Estimated by a model fitted to DFT

wurtzite GaN (P63mc), P on N's site next to interstitial Cu
functional: ML-HSE06
remark: shallow levels aren't counted
(+2/+1) double donor level above the valence band: 0.66 eV

3C-SiC, diffusion of interstitial Mo, +4 charge state
functional: surrogate r2SCAN
migration barrier: 2.84 eV

monoclinic HfO2, P–Ni defect pair (P_Hf–Ni_i)
functional: surrogate HSE06
pairing energy for (P_Hf-Ni_i)^+2 formed from P_Hf^+1 + Ni_i^+1 (positive if bound): 0.75 eV

monoclinic InGaZnO4 (P2/m, monoclinic), B–Sc defect pair (B_In–Sc_Ga), an ordered alloy
functional: ML-predicted HSE06
pairing energy for neutral pair from neutral constituents (positive if bound): 0.24 eV

Si, vacancy–Fe defect pair (V_Si–Fe_i)
functional: estimated HSE06
pairing energy for (V_Si-Fe_i)^-1 formed from V_Si^-1 + Fe_i^0 (positive if bound): 2.02 eV

ZnO, diffusion of interstitial Ru, neutral
functional: estimated r2SCAN
migration barrier: 1.12 eV

monoclinic ZrO2, vacancy–C defect pair (V_Zr–C_i)
functional: ML-HSE06
pairing energy for (V_Zr-C_i)^-3 formed from V_Zr^-4 + C_i^+1 (positive if bound): 3.3 eV

beta-Ga2O3 (C2/m, monoclinic), Ga–N defect pair (Ga_O–N_O)
functional: estimated HSE06
remark: shallow levels aren't counted
(-1/-2) double acceptor level above the valence band: 3.9 eV

hexagonal La2O3 (P-3m1, trigonal), Sr–Ti defect pair (Sr_La–Ti_La)
functional: ML-estimated HSE06
pairing energy for EF = Ev + Eg/2 (positive if bound): 0.31 eV

sapphire (Al2O3), Hf–P defect pair (Hf_Al–P_O)
functional: ML-HSE06
pairing energy for neutral pair from neutral constituents (positive if bound): 4.06 eV

diamond-cubic C, V_C-mediated S_C diffusion, +2 charge state
functional: ML-predicted r2SCAN
migration barrier: 7.9 eV

beta-Si3N4 (P63/m, hexagonal), Se–Na defect pair (Se_N–Na_i)
functional: estimated HSE06
remark: shallow levels aren't counted
(0/-2) transition level above the valence band: 5.46 eV

bixbyite In2O3 (Ia-3), Na on In's site next to Se on O's site
functional: ML-predicted HSE06
pairing energy for (Na_In-Se_O)^0 formed from Na_In^-2 + Se_O^+2 (positive if bound): 2.5 eV

cubic Sc2O3 (Ia-3, cubic), Mn–Y defect pair (Mn_Sc–Y_Sc)
functional: surrogate HSE06
pairing energy for (Mn_Sc-Y_Sc)^-1 formed from Mn_Sc^-1 + Y_Sc^0 (positive if bound): 0.16 eV

zircon (ZrSiO4), H–Ni defect pair (H_i–Ni_i)
functional: surrogate HSE06
pairing energy for (H_i-Ni_i)^+3 formed from H_i^+1 + Ni_i^+2 (positive if bound): -0.57 eV

α-quartz SiO2 (P3221, trigonal), N–Cu defect pair (N_O–Cu_i)
functional: surrogate HSE06
remark: shallow levels aren't counted
(+1/0) donor level above the valence band: 3.06 eV